Estimated by a model fitted to DFT

1. P-3m1 Zr5Te6(10-10) on P4/mmm MnPd(110): estimated r²SCAN+rVV10 work of interfacial separation 1.89 J/m^2
2. P42/mnm CoGa3(100) on P63/mmc C(0001): estimated r²SCAN+rVV10 work of interfacial separation 0.31 J/m^2
3. CaCN2 (01-12) [R-3m] covered by YAg (110) [Pm-3m]: estimated r²SCAN+rVV10 (remark: this method failed a lab check: work of separation) work of interfacial separation 0.91 J/m^2
4. SiC2N4 (111) [Pn-3m] covered by Hf2Ge (112) [I4/mcm]: estimated r²SCAN+rVV10 (remark: this method failed a lab check: work of separation) work of interfacial separation 1.83 J/m^2